P$\bar{3}$m1 CaZn$_{2}$As$_{2}$(0001) on top of Fddd RuAl$_{2}$(001) by ML-r2SCAN+rVV10 (remark: this method failed a lab check) → work of separation 1.63 J m-2
F$\bar{4}$3m CdS(111)A on top of Pm$\bar{3}$m YPb$_{3}$(100) by ML-r2SCAN+rVV10 (remark: this method failed a lab check) → work of separation 1.26 J m-2
Fm$\bar{3}$m Al(100) on top of Pmn2$_{1}$ Cu$_{2}$ZnSiS$_{4}$(010) by ML-r2SCAN+rVV10 (remark: this method failed a lab check) → work of separation 0.64 J m-2
P6/mmm TaB$_{2}$(10$\bar{1}$2) on top of F$\bar{4}$3m GaN(110) by ML-r2SCAN+rVV10 (remark: this method failed a lab check) → work of separation 2.94 J m-2
Cmce BaB2Se6(001) on Pm-3m BaSnO3(110), fit 3 by ML-r2SCAN+rVV10 (remark: this method failed a lab check) → work of separation 0.57 J m-2
Pm$\bar{3}$m YAg(100) on top of F$\bar{4}$3m ZnS(110) by ML-r2SCAN+rVV10 (remark: this method failed a lab check) → work of separation 2.18 J m-2
I$\bar{4}$3d Y$_{2}$C$_{3}$(100) on top of Fm$\bar{3}$m Au(100), coincidence cell 4 by ML-r2SCAN+rVV10 (remark: this method failed a lab check) → work of separation 2.55 J m-2
Cmcm Hf$_{3}$AlN(001) on top of Cmc2$_{1}$ SrBi$_{2}$Ta$_{2}$O$_{9}$(100) by ML-r2SCAN+rVV10 (remark: this method failed a lab check) → work of separation 3.88 J m-2
F$\bar{4}$3m BeSe(110) on top of Pm$\bar{3}$m MgAg(100), coincidence cell 3 by ML-r2SCAN+rVV10 (remark: this method failed a lab check) → work of separation 0.75 J m-2
R$\bar{3}$m Bi(01$\bar{1}$2) on top of I4/mmm RbAgO(110), coincidence cell 2 by ML-r2SCAN+rVV10 (remark: this method failed a lab check) → work of separation 0.30 J m-2
P6$_{3}$/mmc Pt$_{2}$Si$_{3}$(0001) on top of P6$_{3}$/mmc InSe(0001) by ML-r2SCAN+rVV10 (remark: this method failed a lab check) → work of separation 0.56 J m-2
P3121 AlPO4(0001) on I4/mmm Gd2BiO2(101) by ML-r2SCAN+rVV10 (remark: this method failed a lab check) → work of separation 2.05 J m-2
R$\bar{3}$m YOF(0001) on top of 4H SiC(10$\bar{1}$0) by ML-r2SCAN+rVV10 (remark: this method failed a lab check) → work of separation 0.92 J m-2
Fddd Ag$_{2}$SeO$_{4}$(011) on top of Pa$\bar{3}$ CaS$_{2}$(110), coincidence cell 2 by ML-r2SCAN+rVV10 (remark: this method failed a lab check) → work of separation 1.21 J m-2
Cmcm ZrSi$_{2}$(010) on top of Pnma TiSi(001) by ML-r2SCAN+rVV10 (remark: this method failed a lab check) → work of separation 3.11 J m-2
P4$_{2}$/mnm IrO$_{2}$(100) on top of Pnma Sr$_{2}$Si(100) by ML-r2SCAN+rVV10 (remark: this method failed a lab check) → work of separation 3.06 J m-2